Estimated by a model fitted to DFT

According to ML-estimated DFT-r2SCAN, W_i diffusion in hexagonal molybdenum disulfide [No. 194] (bulk 2H, neutral charge state) has a migration barrier of 1.4 eV. At the ML-predicted DFT-r2SCAN level, In migration by the interstitial mechanism in SiC [F-43m] (3C, charge +3) shows a migration barrier of 2.85 eV.